Values estimated by a neural network for real and hypothetical materials.

According to ML-r²SCAN+rVV10, monoclinic AuSn₂GeTe₄ [P2/m] has a formation energy of -0.13 eV/atom.
At the ML-HSE06 + SOC level, the interface of InGaN (37.5% In) with In₀.₁₂₅Al₀.₁₂₅Ga₀.₇₅N, pseudomorphic on In₀.₁₈₇₅Al₀.₈₁₂₅N(0001) (remark: this method failed a lab check) shows an electron barrier from the first layer into the second of 0.72 eV.
According to ML-DFT (r2SCAN), rhombohedral YRuGe₂ [R-3m] has a formation energy of -0.63 eV/atom.
At the ML-r²SCAN+rVV10 with HSE06 band edges level, cubic ScS(100)/rhombohedral GaGeTe(0001) (remark: this method failed a lab check) shows an electron barrier of 0.02 eV.
At the ML-DFT (r2SCAN) level, monoclinic Cr₉Pd₁₀Ge₈ [Cm] shows a shear modulus of 39.6 GPa.
At the ML-r²SCAN+rVV10 level, Cu3SbTe4 [I-42m] shows a predicted band gap of 0.00 eV.
According to ML-r²SCANh, Y2BP3O12 [P63/m] (remark: without LO-TO splitting) has a highest zone-center phonon of 1371 cm-1.
At the ML-DFT (r2SCAN) level, the (151) surface of Sr8V6Bi3O25 [C2/m] shows a surface energy of 0.77 J/m2.